Rough figures, taken from calculations and perturbed at random.

The migration barrier E<sub>m</sub> in the [0 0 1] direction for K migration by the interstitial mechanism in ZrSiO4 (I41/amd, zircon-type, charge +1), according to approximate HSE, is 0.20 eV.
Our approximate r2SCAN+rVV10 with HSE06 band edges estimate of the VBO (film − the substrate) for R3m BaTiO3(11-20) on R-3m Bi2Se3(0001) is about -1.3 eV.
The entry for As interstitial migration in bixbyite In<sub>2</sub>O<sub>3</sub> (No. 206, q=+5) (remark: r2SCAN's barrier changed by -0.31 eV from the smaller supercell to the larger, so it may not be converged in the cell's size; In r2SCAN a form with the displaced host atom further from the guest, or the host further rearranged, lies up to 0.2 eV below the lowest compact form) records the approximate HSE three-dimensional migration energy as about 1.2 eV.
For the barrier height Φ<sub>Bp</sub> of Im-3m W(111) on R-3m YOF(0001) (remark: this method failed a lab check: a barrier's change between two metals on one substrate), approximate r2SCAN+rVV10 with HSE06 band edges yields about 4.69 eV.
